Surrogate-model predictions

ML-predicted r2SCAN+rVV10 gives P63/mmc Co(0001) on I4/mcm Ta2B(101) an interfacial work of separation of 4.3 J/m^2.
ML-predicted r2SCAN+rVV10 predicts that a MgCu2 (100)/Ni (111) junction has an interfacial work of separation of 3.1 J/m^2.
ML-predicted r2SCAN+rVV10 gives a CuAlSe2 (110)/LaFeO3 (100) junction an interfacial work of separation of 1.6 J/m^2.
ML-predicted r2SCAN+rVV10 predicts that a CoSi (100)/NiBr2 (0001) junction (remark: this method failed a lab check: work of separation) has an interfacial work of separation of 0.4 J/m^2.
ML-predicted r2SCAN+rVV10 predicts that a ScGe2 (001)/SrS (100) junction (remark: this method failed a lab check: work of separation) has an interfacial work of separation of 0.6 J/m^2.
ML-predicted r2SCAN+rVV10 predicts that a BaMg2Sb2 (0001)/RbTbSe2 (10-11) junction has an interfacial work of separation of 0.4 J/m^2.
ML-predicted r2SCAN+rVV10 gives a Mo3Ga (111)/NbSe2 (0001) junction an interfacial work of separation of 2.5 J/m^2.
ML-predicted r2SCAN+rVV10 gives a PtSi (100)/ZrTe2 (0001) junction an interfacial work of separation of 0.7 J/m^2.